Estimates for ideal, clean interfaces

{"compound": "V₂B₃(010) (Cmcm) grown on HfGe₂(010) (Cmcm)", "method": "ML-r2SCAN+rVV10", "ideal work of separation (W_sep) [J m-2]": 3.97}
{"compound": "Pd₄Se(100) (P-42₁c) grown on SrSnO₃(001) (Pnma)", "method": "ML-r2SCAN+rVV10", "remark": "this method failed a lab check: work of separation", "ideal work of separation (W_sep) [J m-2]": 1.52}
{"compound": "Ba₃In₂O₆(001) (I4/mmm) grown on La₂Hf₂O₇(110) (Fd-3m)", "method": "ML-r2SCAN+rVV10", "ideal work of separation (W_sep) [J m-2]": 0.84}
{"compound": "LaAlO₃(110) (Pm-3m) grown on HfSe₃(001) (P2₁/m)", "method": "ML-r2SCAN+rVV10", "ideal work of separation (W_sep) [J m-2]": 0.45}